Machine-learning estimates, not calculations

Task: estimate the ML-HSE06 result for the 1NN complex of an extra Co atom between lattice sites with Si substituting for Sn in rutile SnO2 (P42/mnm).
Answer: fixed-charge binding energy (q = +1) 0.54 eV

Task: estimate the ML-predicted HSE06 result for the Re-on-Hf substitution and an extra H atom between lattice sites side by side in HfO2 (Pca21).
Answer: binding energy evaluated at mid-gap -0.05 eV

Q: What does surrogate HSE06 give for Be on Al's site next to interstitial Cu in α-Al2O3?
A: The binding energy evaluated at the conduction band's bottom is 0.29 eV.

Q: What does surrogate HSE06 give for Be on Ga's site next to Si on O's site in β-Ga2O3?
A: The binding energy of the neutral pair is 2.05 eV.

Task: estimate the ML-predicted HSE06 result for the nearest-neighbour pair of an empty Cd lattice site and the Zr_Cd substitutional defect in zinc-blende CdTe.
Answer: binding energy with pair and constituents neutral 2.97 eV

Task: estimate the ML-estimated HSE06 result for interstitial Cr next to interstitial K in cubic GaAs.
Answer: binding energy (positive if they attract) (between neutral defects) 0.26 eV

Task: estimate the ML-predicted HSE06 result for substitutional La on the Zn sublattice paired with a Zn interstitial in InGaZnO4 (P2/m) (an ordered alloy).
Answer: pair binding energy at total charge +3 -0.6 eV

Task: estimate the ML-HSE06 result for one P atom in place of a host Hf atom paired with the La-on-Zr substitution at nearest-neighbour distance in HfZrO4 (Pc) (an ordered alloy).
Answer: binding energy for E_F pinned at mid-gap 0.78 eV